Task: estimate the ML-r²SCAN+rVV10 result for melt-quenched amorphous Al16.2Ti11.3La10.2O62.3 (remark: a learned potential made the glass).
Answer: mean bond length 2.103 Å

Task: estimate the ML-r²SCAN+rVV10 result for amorphous Sb89Ag11 oxide (remark: a learned potential made the glass).
Answer: mean bond length 2.046 Å